Estimates from a network trained on simulations for known or invented materials (not first-principles results).

Compound; Symmetry; Functional; Result
Al24TcO7N32; P1; ML-DFT-HSE06; estimated band gap 2.01 eV
Ag(111) in contact with MgTiO₃(0001); -; ML-r2SCAN+rVV10 with HSE06 band edges; electron barrier 2.42 eV
intermetallic Ta₁₄NbMo; No. 2; ML-DFT-r2SCAN; estimated band gap 0.00 eV
intermetallic Ti₅Mn₁₄Cu₁₄; No. 139; ML-DFT-r2SCAN; mean linear thermal expansion at 300 K 13.7 ppm/K